Neural-network predictions (not first-principles results)

CoPd5 (space group Cmmm) | ML-PBEsol | resistivity at 300 K: 5.4 μΩ cm
Sr (space group No. 229), Sr vacancy diffusion, path: the easiest | ML-r2SCAN on a learned potential's paths | migration barrier: 0.28 eV
BaMg₂Al₄Ga₈ (space group No. 156) | ML-r2SCAN | bulk modulus: 58 GPa
RaMgO₂ (space group No. 67) | ML-r2SCAN+U | bulk modulus: 83 GPa
SrZn₂Ge₂ (space group No. 104), (100) facet | ML-r2SCAN | surface energy: 0.75 J/m2
amorphous Al46Zr45Nb9 oxide | ML-r2SCAN with HSE06's shift (remark: a learned potential made the glass; this method failed a lab check) | predicted Tauc gap: 4.62 eV
Al0.1875Ga0.8125N/Mg0.0625Zn0.9375O on AlN(0001) | ML-HSE06 + SOC (remark: this method failed a lab check) | hole barrier from the first layer into the second: -0.23 eV
Pb(111)/1L-SnSe contact | ML-r2SCAN+rVV10 | unrelaxed work of separation: 0.51 J/m²
junction between K₀.₅Na₀.₅Nb₀.₇₅Sb₀.₂₅O₃ and SrGe₀.₇₅Ti₀.₂₅O₃ on Ca₀.₅Pb₀.₅HfO₃(001) | an ML model of a dielectric-dependent hybrid + SOC (remark: this method failed a lab check) | hole barrier from the first layer into the second: -0.34 eV
Al2TeS2 (space group Cmc21) | ML-r2SCAN+rVV10 | hole mass: 1.29 m_e
a-As₃₄P₂₂Se₄₄ | ML-r2SCAN (remark: a learned potential made the glass) | static dielectric constant: 11.9
BaC₂O₂Ta₄·3H₂O (space group No. 14) | ML-HSE06 | predicted band gap: 1.33 eV
Pd3S2 (space group R32), (10-14) surface | an ML model of the study of adsorption in HSE06 (starting from r2SCAN's structures) | adsorption energy of H by HSE06: -0.06 eV
Tl₃La₂BiS₆ (space group No. 12), (010) facet | ML-r2SCAN | surface energy: 0.36 J/m2
BL NbVTe₅ | ML-r2SCAN+rVV10 (remark: this method failed a lab check) | work of separation: 0.363 J/m²
R-3m GeSb2Te4(0001) on R-3m CuAlO2(11-20) | ML-r2SCAN+rVV10 with HSE06 band edges | valence offset (film less substrate): 0.77 eV
Sr₂Pd₄InAs₃ (space group No. 216) | ML-r2SCAN | formation energy: -0.76 eV/atom
Ca₂Ti₇O₁₆ (space group No. 2), Ca vacancy diffusion, ion charge: 2, path: the easiest | ML-r2SCAN on a learned potential's paths | migration barrier: 1.42 eV
amorphous Ge14Si3Te83 | ML-r2SCAN+D3 (remark: a learned potential made the glass) | formation energy: 0.08 eV/atom
Cs₅AuO₂I₂ (space group No. 4) | ML-r2SCAN+rVV10 | formation energy: -1.44 eV/atom
NiFe2(As2O7)2 (space group P-1) | ML-r2SCAN+U | hole mass: 8.2 m_e
Hg₂MoO₃(SO₃) (space group No. 57), (100) facet | ML-r2SCAN | ionization potential: 7.03 eV
NH₄CdPO₄·H₂O (space group No. 62) | ML-r2SCAN+rVV10 | predicted band gap: 4.30 eV
Fm-3m Co₂FeGa(100)/Pm-3m TiTc(110) | ML-r2SCAN+rVV10 (remark: this method failed a lab check) | work of separation: 5.22 J/m²